{"compound": "GaAs/AlAs1−xPx (x = 0.125) interface grown on InP(001)", "method": "ML-HSE06 + SOC", "remark": "this method failed a lab check", "barrier height for electrons going from GaAs to AlAs0.875P0.125 [eV]": 0.30}